Output of a DFT surrogate for real and hypothetical materials:

We ran ML-r²SCAN on Sb2O5 (antimony pentoxide) in Cmcm (for T = 300 K) and found that its lattice thermal conductivity κ_pure of isotopically pure material is 13.4 W/(m·K). We ran ML-r²SCAN on Na2AlF5 in Immm (for T = 300 K) and found that its lattice thermal conductivity κ_pure of isotopically pure material is 3.3 W/(m·K). When LiZnGaGeP2Se2 in P-421m is calculated with ML-r²SCAN, the isotopically pure average lattice thermal conductivity at 300 K (r2SCAN, BTE) is 17.3 W/(m·K). When CsTi2(PO4)3 in R-3c (for T = 300 K) is calculated with ML-r²SCAN, the lattice thermal conductivity κ_pure of isotopically pure material is 2.40 W/(m·K). When Ag2ScBSe4 in I-4 (for T = 300 K) is calculated with ML-r²SCAN, the lattice thermal conductivity κ_pure of isotopically pure material is 0.47 W/(m·K). When Ba6YMg7Cu4P11 in P-1 (for T = 300 K) is calculated with ML-r²SCAN+rVV10, the lattice thermal conductivity κ_pure of isotopically pure material is 1.90 W/(m·K). We ran ML-r²SCAN on KSnSiS4 in P21 (for T = 300 K) and found that its lattice thermal conductivity κ_pure of isotopically pure material is 0.66 W/(m·K). When Sr3Ca8Sn4Se15 in I4/m (temperature: 300) is calculated with ML-r²SCAN+rVV10, the isotopically pure average lattice thermal conductivity at 300 K (r2SCAN, BTE) is 2.13 W/(m·K). We ran ML-r²SCAN+U on WMo2O6 in P321 (at 300 K) and found that its lattice thermal conductivity κ_pure of isotopically pure material is 14.2 W/(m·K). When SrSiRuO6 in P-1 (at 300 K) is calculated with ML-r²SCAN, the lattice thermal conductivity κ_pure of isotopically pure material is 3.8 W/(m·K). We ran ML-r²SCAN on ordered Ba2MnSiTe1.75Se2S0.25 in C2 and found that its isotopically pure average lattice thermal conductivity at 300 K (r2SCAN, BTE) is 0.60 W/(m·K). When Ca3Zr3USO15 in Cmmm is calculated with ML-r²SCAN, the isotopically pure average lattice thermal conductivity at 300 K (r2SCAN, BTE) is 3.7 W/(m·K). When AgAlZrS4 in Imma (temperature: 300) is calculated with ML-r²SCAN, the isotopically pure average lattice thermal conductivity at 300 K (r2SCAN, BTE) is 1.78 W/(m·K). When ScAlAs2 in P-4m2 is calculated with ML-r²SCAN, the isotopically pure average lattice thermal conductivity at 300 K (r2SCAN, BTE) is 18.0 W/(m·K). When RbNdP4O12 (rubidium neodymium tetraphosphate) in R3m (for T = 300 K) is calculated with ML-r²SCAN, the lattice thermal conductivity κ_pure of isotopically pure material is 1.02 W/(m·K). We ran ML-r²SCAN on NaFeS2 in I-42d (for T = 300 K) and found that its lattice thermal conductivity κ_pure of isotopically pure material is 2.10 W/(m·K). When Li3SrP2 in C2/m is calculated with ML-r²SCAN+rVV10, the isotopically pure average lattice thermal conductivity at 300 K (r2SCAN, BTE) is 2.70 W/(m·K). We ran ML-r²SCAN on Ag2MoO4 in Pnnm (at 300 K) and found that its lattice thermal conductivity κ_pure of isotopically pure material is 0.95 W/(m·K). When Zn2Ge2Sb3P in C2 is calculated with ML-r²SCAN, the isotopically pure average lattice thermal conductivity at 300 K (r2SCAN, BTE) is 13.5 W/(m·K). We ran ML-r²SCAN on DySnO3Cl in Pnma (for T = 300 K) and found that its lattice thermal conductivity κ_pure of isotopically pure material is 4.1 W/(m·K). We ran ML-r²SCAN on NaAlSi3O8 in P-1 (for T = 300 K) and found that its lattice thermal conductivity κ_pure of isotopically pure material is 2.08 W/(m·K). We ran ML-r²SCAN+rVV10 on ordered SrTe0.8Se0.2 in I4/mmm (for T = 300 K) and found that its lattice thermal conductivity κ_pure of isotopically pure material is 6.7 W/(m·K). We ran ML-r²SCAN+rVV10 on CaScAsTe in R3m (for T = 300 K) and found that its lattice thermal conductivity κ_pure of isotopically pure material is 6.5 W/(m·K). When Cs2NaAg3Bi2 in R-3m (for T = 300 K) is calculated with ML-r²SCAN+rVV10, the lattice thermal conductivity κ_pure of isotopically pure material is 0.49 W/(m·K).